Approximate values from a learned model for materials that may not exist (not simulated directly)

Calculations on C₁₄H₁₄S₂ (P2₁, no. 4) with ML-r2SCAN and r2SCAN+rVV10 yield a static relative permittivity of 3.76. With ML-DFT-r2SCAN, we obtain for RbLi2AsS4 (I-42m) a static relative permittivity of 6.7. Calculations on CrCaSi₂O₆ (C2/c, no. 15) with ML-r2SCAN+U and HSE06 yield a static relative permittivity of 8.2. Calculations on Sn₂ZnSrNa₄O₈ (P4₃2₁2, no. 96) with ML-r2SCAN and HSE06 yield a static relative permittivity of 10.5. Calculations on Mg2SiO4 (Pbam) with ML-r2SCANh yield a static relative permittivity of 11.1. With ML-r2SCAN+U and HSE06, we obtain for CuCrO2 (R-3m) a static relative permittivity of 8.5. With ML-DFT-r2SCAN, we obtain for InSn₄SbO₈ (Cmmm, no. 65) a static relative permittivity of 24.2. Calculations on zinc orthotitanate (C2/m, no. 12) with ML-DFT-r2SCAN yield a static relative permittivity of 49.0. Calculations on Hg₂Ag₂SiS₅ (P4̄, no. 81) with ML-r2SCANh yield a static relative permittivity of 15.3. Calculations on CdMgS₂ (Pmn2₁, no. 31) with ML-r2SCAN and r2SCAN+rVV10 yield a static relative permittivity of 7.5. With ML-DFT-r2SCAN, we obtain for CaC2O2N2 (R3c) a static relative permittivity of 10.2. With ML-DFT-r2SCAN, we obtain for silicon tetrafluoride (P4₂/m, no. 84) a static relative permittivity of 3.87. Calculations on Ga₃Cr₆Rb₂KO₂₄ (C2/m, no. 12) with ML-DFT-r2SCAN yield a static relative permittivity of 7.6. Calculations on PbSbSeSF (C2/m) with ML-DFT-r2SCAN yield a static relative permittivity of 69. Calculations on MnBiS₄ (P2₁/c, no. 14) with ML-r2SCAN and PBEsol+U yield a static relative permittivity of 33.3. Calculations on ThCuRbSe₃ (Cmcm, no. 63) with ML-r2SCAN and r2SCAN+rVV10 yield a static relative permittivity of 11.4. Calculations on CaAl₂P₄O₁₄ (P3c1, no. 158) with ML-DFT-r2SCAN yield a static relative permittivity of 7.0. Calculations on Y₁₃Lu₃O₂₄ (P1, no. 1) with ML-DFT-r2SCAN yield a static relative permittivity of 12.7. Calculations on ScLiGe₂O₆ (P2₁/c, no. 14) with ML-DFT-r2SCAN yield a static relative permittivity of 11.5. With ML-DFT-r2SCAN, we obtain for Sc₂BaS₄ (Pnma, no. 62) a static relative permittivity of 16.9. With ML-r2SCAN+rVV10, we obtain for GaInSe₃ (R3m, no. 160) a static relative permittivity of 12.6. With ML-DFT-r2SCAN, we obtain for GeAs₂S₄ (Pnma, no. 62) a static relative permittivity of 20.1. With ML-r2SCAN and r2SCAN+rVV10, we obtain for Zn₃BeTe₄ (P4̄m2, no. 115) a static relative permittivity of 9.8. With ML-r2SCAN and r2SCAN+rVV10, we obtain for CdZn₂CaTe₄ (P31m, no. 157) a static relative permittivity of 10.0.